{"compound": "tetragonal Se4SnTi3(001) surface", "space_group": "P4/nmm, tetragonal", "method": "ML-r²SCAN+rVV10", "γ_surf [J/m²]": 0.28}
{"compound": "tetragonal LiN2O6Rb(103) surface", "space_group": "I-42d, tetragonal", "method": "ML-r2SCAN", "γ_surf [J/m²]": 0.18}